Estimated by a model fitted to DFT

surrogate r²SCAN+rVV10 run on Cd(0001) on Ta-ended TaB2(0001) (aluminium diboride structure) (remark: this method has passed no lab check, and failed one on pairs that react) finished: interface separation energy = 3.08 J/m2
surrogate r²SCAN+rVV10 run on TmAu(110)/CoAl(110) finished: work of separation per unit area = 3.03 J/m2
surrogate r²SCAN+rVV10 run on I-42m V3S(100) on Fm-3m Li3Sb(100) (remark: this method failed a lab check: work of separation) finished: work of separation per unit area = 1.95 J/m2
surrogate r²SCAN+rVV10 run on PdSi(101)/Y3Ge4(001) finished: work of separation per unit area = 2.06 J/m2
surrogate r²SCAN+rVV10 run on P21/c Ag2SiS3(001) on Aea2 Si2CN4(100) finished: work of separation per unit area = 0.53 J/m2
surrogate r²SCAN+rVV10 run on Fm-3m Ni(100) on P63/mmc Co(10-10) finished: work of separation per unit area = 4.5 J/m2
surrogate r²SCAN+rVV10 run on AuSn(0001)/K(110) finished: work of separation per unit area = 1.16 J/m2
surrogate r²SCAN+rVV10 run on HfC(100)/Ti2InN(10-10) finished: work of separation per unit area = 1.38 J/m2
surrogate r²SCAN+rVV10 run on Ni(001) on ReB2(11−20) (rhenium diboride structure) (remark: this method has passed no lab check, and failed one on pairs that react) finished: interface separation energy = 4.89 J/m2
surrogate r²SCAN+rVV10 run on FeAl3Si2(001)/Pt(100) finished: work of separation per unit area = 5.2 J/m2
surrogate r²SCAN+rVV10 run on LuMg(100)/Al(111) finished: work of separation per unit area = 2.59 J/m2
surrogate r²SCAN+rVV10 run on In(001)/LiC(101) (remark: this method failed a lab check: work of separation) finished: work of separation per unit area = 0.4 J/m2